| formula | symmetry | functional | bulk modulus [GPa] |
|---|---|---|---|
| KCo2S4 | P2/m | ML-r²SCAN | 50.9 |
| ordered BaMg0.5Cd1.5Si2 | P-4m2 | ML-r²SCAN | 56 |
| ScOsMg5 | P4/mmm | ML-r²SCAN | 61 |
| LiBiSi2O6 | I-4 | ML-r²SCAN | 73 |
| PrRh4Sb12 | Im-3 | ML-r²SCAN | 98 |
| Y5Zr3P8 | R-3m | ML-r²SCAN+rVV10 | 110 |
| TaAuGe2 | P4/nmm | ML-r²SCAN | 153 |
| Al2SbSe | P4/mmm | ML-r²SCAN+rVV10 | 74 |
| Tb6Mg22Zr | R3m | ML-r²SCAN | 42.6 |
| Pt3Tc2Si | P4/mmm | ML-r²SCAN | 275 |
| Cr2Ti3Fe6Co2Sn3 | R-3m | ML-r²SCAN | 133 |
| Ni5Sn2Ge5O20 | P1 | ML-r²SCAN+U+rVV10 | 115 |
| Mn2AuTe6 | Pbca | ML-r²SCAN | 40.7 |
| NbV12FeCo6Au3 | Pm-3 | ML-r²SCAN | 186 |
| MgPbF6 | R-3 | ML-r²SCAN+rVV10 | 28.6 |
| La2Ru2Zn2C | C2/m | ML-r²SCAN | 87 |
| Na10SrSi3Sn13 | I-43m | ML-r²SCAN | 29.4 |
| Ca3Si4B2O14 | C2221 | ML-r²SCAN | 115 |
| Al3Fe4Co5Mo2Ir10 | P4/mmm | ML-r²SCAN | 252 |
| Na4UPu3S8 | Cmme | ML-r²SCAN | 48.1 |
| Pb3Zr2TiO9 | P3m1 | ML-r²SCAN | 125 |
| CrPt4CuGa2 | P4/mmm | ML-r²SCAN | 205 |
| Sc3Rh3Ga8 | Immm | ML-r²SCAN | 118 |
| SrLaPt2Os4 | Pn-3 | ML-r²SCAN | 176 |